Learned estimates of DFT results for materials that may not exist:

With an ML model of a dielectric-dependent hybrid + SOC, we obtain for the β-Al$_{0.75}$In$_{0.25}$GaO$_{3}$/β-AlGaO$_{3}$ heterojunction grown on β-Al$_{0.25}$Ga$_{1.75}$O$_{3}$(010) (remark: this method failed a lab check) a hole barrier from the first layer into the second of 0.03 eV.
Calculations on the PbSn$_{0.5}$Ti$_{0.5}$O$_{3}$/KTa$_{0.75}$Nb$_{0.25}$O$_{3}$ heterojunction grown on LaInO$_{3}$(001) with an ML model of a dielectric-dependent hybrid + SOC (remark: this method failed a lab check) yield a hole barrier from the first layer into the second of 0.55 eV.
Calculations on the LaScO$_{3}$/La$_{0.5}$Y$_{0.5}$Al$_{0.25}$Sc$_{0.75}$O$_{3}$ heterojunction grown on La$_{0.5}$Bi$_{0.5}$InO$_{3}$(001) with an ML model of a dielectric-dependent hybrid + SOC (remark: this method failed a lab check) yield a hole barrier from the first layer into the second of -0.05 eV.
With an ML model of a dielectric-dependent hybrid + SOC, we obtain for KTa0.5Nb0.5O3/SrHfO3 on PbHf0.75Sn0.25O3(001) (remark: this method failed a lab check) a hole barrier from the first layer into the second of 0.63 eV.
Calculations on the BaHf$_{0.5}$Ti$_{0.5}$O$_{3}$/SrSnO$_{3}$ heterojunction grown on SrZrO$_{3}$(001) with an ML model of a dielectric-dependent hybrid + SOC (remark: this method failed a lab check) yield a hole barrier from the first layer into the second of 0.56 eV.
With an ML model of a dielectric-dependent hybrid + SOC, we obtain for the Ba$_{0.5}$Pb$_{0.5}$TiO$_{3}$/PbSnO$_{3}$ heterojunction grown on SrTiO$_{3}$(001) (remark: this method failed a lab check) a hole barrier from the first layer into the second of 0.46 eV.
With an ML model of a dielectric-dependent hybrid + SOC, we obtain for the β-(Al$_{0.625}$Ga$_{0.375}$)$_{2}$O$_{3}$/β-Al$_{1.5}$In$_{0.25}$Ga$_{0.25}$O$_{3}$ heterojunction grown on β-In$_{0.5}$Ga$_{1.5}$O$_{3}$(001) (remark: this method failed a lab check) a hole barrier from the first layer into the second of 0.14 eV.
With an ML model of a dielectric-dependent hybrid + SOC, we obtain for AgTa0.25Nb0.75O3/LaSc0.25Y0.75O3 on K0.5Ag0.5Ta0.75Sb0.25O3(001) (remark: this method failed a lab check) a hole barrier from the first layer into the second of 0.76 eV.
Calculations on KTaO3/LaScO3 on SrTiO3(001) with an ML model of a dielectric-dependent hybrid + SOC (remark: this method failed a lab check) yield a hole barrier from the first layer into the second of -0.29 eV.
Calculations on the PbHf$_{0.75}$Ti$_{0.25}$O$_{3}$/SrSn$_{0.5}$Ti$_{0.5}$O$_{3}$ heterojunction grown on SrSnO$_{3}$(001) with an ML model of a dielectric-dependent hybrid + SOC (remark: this method failed a lab check) yield a hole barrier from the first layer into the second of 1.16 eV.
With an ML model of a dielectric-dependent hybrid + SOC, we obtain for β-Al0.5In0.25Ga1.25O3/β-AlIn0.5Ga0.5O3 on β-Ga2O3(010) (remark: this method failed a lab check) a hole barrier from the first layer into the second of 0.14 eV.
With an ML model of a dielectric-dependent hybrid + SOC, we obtain for the NaTaO$_{3}$/KTaO$_{3}$ heterojunction grown on AgTaO$_{3}$(001) (remark: this method failed a lab check) a hole barrier from the first layer into the second of -0.06 eV.
Calculations on the β-AlIn$_{0.25}$Ga$_{0.75}$O$_{3}$/β-Al$_{0.5}$In$_{0.5}$GaO$_{3}$ heterojunction grown on β-Al$_{1.25}$Ga$_{0.75}$O$_{3}$(010) with an ML model of a dielectric-dependent hybrid + SOC (remark: this method failed a lab check) yield a hole barrier from the first layer into the second of -0.34 eV.
With an ML model of a dielectric-dependent hybrid + SOC, we obtain for the β-(In$_{0.25}$Ga$_{0.75}$)$_{2}$O$_{3}$/β-Al$_{1.25}$In$_{0.5}$Ga$_{0.25}$O$_{3}$ heterojunction grown on β-Ga$_{2}$O$_{3}$(010) (remark: this method failed a lab check) a hole barrier from the first layer into the second of 0.18 eV.
With an ML model of a dielectric-dependent hybrid + SOC, we obtain for the Ba$_{0.5}$Ca$_{0.5}$Sn$_{0.5}$Ti$_{0.5}$O$_{3}$/KTa$_{0.75}$Sb$_{0.25}$O$_{3}$ heterojunction grown on K$_{0.5}$Na$_{0.5}$Ta$_{0.25}$Nb$_{0.75}$O$_{3}$(001) (remark: this method failed a lab check) a hole barrier from the first layer into the second of 0.11 eV.
Calculations on the BaTiO$_{3}$/PbHf$_{0.25}$Ti$_{0.75}$O$_{3}$ heterojunction grown on Ba$_{0.5}$Sr$_{0.5}$Hf$_{0.25}$Sn$_{0.75}$O$_{3}$(001) with an ML model of a dielectric-dependent hybrid + SOC (remark: this method failed a lab check) yield a hole barrier from the first layer into the second of -0.62 eV.
With an ML model of a dielectric-dependent hybrid + SOC, we obtain for β-Al1.25Ga0.75O3/β-Al1.5In0.5O3 on β-Ga2O3(001) (remark: this method failed a lab check) a hole barrier from the first layer into the second of 0.05 eV.
With an ML model of a dielectric-dependent hybrid + SOC, we obtain for the KTaO$_{3}$/NaSbO$_{3}$ heterojunction grown on LaAlO$_{3}$(001) (remark: this method failed a lab check) a hole barrier from the first layer into the second of 0.79 eV.
With an ML model of a dielectric-dependent hybrid + SOC, we obtain for the β-Al$_{0.25}$In$_{0.25}$Ga$_{1.5}$O$_{3}$/β-(Al$_{0.625}$Ga$_{0.375}$)$_{2}$O$_{3}$ heterojunction grown on β-In$_{0.25}$Ga$_{1.75}$O$_{3}$($\bar{2}$01) (remark: this method failed a lab check) a hole barrier from the first layer into the second of 0.32 eV.
Calculations on the PbHf$_{0.25}$Sn$_{0.75}$O$_{3}$/BaSn$_{0.5}$Ge$_{0.5}$O$_{3}$ heterojunction grown on PbTiO$_{3}$(001) with an ML model of a dielectric-dependent hybrid + SOC (remark: this method failed a lab check) yield a hole barrier from the first layer into the second of 0.81 eV.
Calculations on the SrHf$_{0.5}$Ti$_{0.5}$O$_{3}$/Ca$_{0.5}$Pb$_{0.5}$SnO$_{3}$ heterojunction grown on K$_{0.5}$Ag$_{0.5}$TaO$_{3}$(001) with an ML model of a dielectric-dependent hybrid + SOC (remark: this method failed a lab check) yield a hole barrier from the first layer into the second of -0.97 eV.
Calculations on the SrZrO$_{3}$/NaSbO$_{3}$ heterojunction grown on NdGaO$_{3}$(001) with an ML model of a dielectric-dependent hybrid + SOC (remark: this method failed a lab check) yield a hole barrier from the first layer into the second of 0.55 eV.
Calculations on the NaNbO$_{3}$/CaHf$_{0.5}$Ti$_{0.5}$O$_{3}$ heterojunction grown on SrTiO$_{3}$(001) with an ML model of a dielectric-dependent hybrid + SOC (remark: this method failed a lab check) yield a hole barrier from the first layer into the second of 0.10 eV.
Calculations on the β-AlIn$_{0.25}$Ga$_{0.75}$O$_{3}$/β-Ga$_{2}$O$_{3}$ heterojunction grown on β-Al$_{0.25}$In$_{0.25}$Ga$_{1.5}$O$_{3}$(010) with an ML model of a dielectric-dependent hybrid + SOC (remark: this method failed a lab check) yield a hole barrier from the first layer into the second of -0.09 eV.